Estimates, from a fitted model

# ML-estimated volume per atom [Å³]; ML-estimated Debye temperature [K]; ML-estimated melting point T_m [K]; ML-estimated Young's modulus [GPa]; ML-estimated formation enthalpy [eV/at.]
As₀.₈Ru₀.₂ClOF₈, 14.56, 182, 270, 14, -1.45
cesium cobalt oxide Cs₉Co₂O₇, 27.9, 137, 960, 22, -1.35
NdH₆Br₄O₆, 15.96, 197, 500, 24, -1.05
Na0.6K0.4VSi2O6, 11.48, 569, 1600, 140, -2.90
CsTaH₅OF₄, 12.87, 201, 520, 21, -1.73
KTi₂H₄SiO₉, 11.11, 497, 1000, 90, -2.36
potassium thallium bromide KTlBr₄, 35.9, 110, 550, 13, -1.06
calcium scandium gallium selenide Ca₂ScGaSe₅, 24.7, 253, 1400, 61, -1.71
barium magnesium fluoride BaMgF₅, 13.71, 344, 940, 72, -3.62
NbBrF₈, 16.05, 186, 370, 20, -2.22
Y2RhH5C2F6, 11.07, 343, 720, 54, -2.07
PSe₂NF₁₀, 15.21, 187, 330, 18, -1.87
CeAs₂H₂CO₆, 13.22, 320, 920, 57, -1.73
Ti₂Nb₂Fe₂NiO₁₃, 10.93, 562, 1700, 210, -2.55
La₃Cu₀.₈₂SiS₆.₉₇Se₀.₀₃, 22.4, 301, 1600, 90, -1.90
SbSe2NBr6, 31.6, 118, 390, 15, -0.26
Ge₂S₄Br₂O₁₁, 17.19, 251, 560, 34, -1.29
Dy₃IrCu intermetallic, 23.0, 179, 1200, 65, -0.52
rubidium copper hafnium sulfide RbCuHfS₃, 22.2, 235, 1400, 65, -1.46
Cs₃PSe₄, 38.0, 116, 930, 14, -1.11
Cu₀.₈₈₁Ga₅.₅₄₄O₆.₈₁₇₅C₀.₇₅₇₅, 12.17, 463, 1700, 160, -1.82
La₂S₃O₁₂, 13.88, 363, 1100, 67, -2.43
Cs₅Hf₂S₄Cl₉, 31.6, 152, 900, 22, -1.98
Ga2PO5, 11.55, 501, 1500, 150, -2.40
Fe2InCl9, 25.1, 188, 570, 23, -1.15
Yb2Cr9Te3, 17.26, 277, 1600, 110, -0.33
ReCl6Si3O3S, 23.4, 200, 610, 24, -1.68
CsH₆C₄N₂Cl, 13.02, 229, 520, 16, -0.28
SrPbCoRuO₆, 12.33, 330, 1400, 130, -1.65
Mn3Ni3Sb2P, 15.47, 326, 1300, 140, -0.37
Zn3PH3S2O11, 11.08, 379, 890, 61, -1.67
Gd₃Si₂ISe₈, 26.1, 204, 1400, 53, -1.38